Estimates from a network trained on simulations for materials that may not exist (not first-principles results)

## Sn2GeS4 (space group P212121), (010) surface
ML-r²SCAN+rVV10 results
ionization energy: 5.67 eV

## GdNi7Te12 (space group Im-3), neutral Te vacancy, Te-rich
ML-r²SCAN results
formation energy E_f: 1.37 eV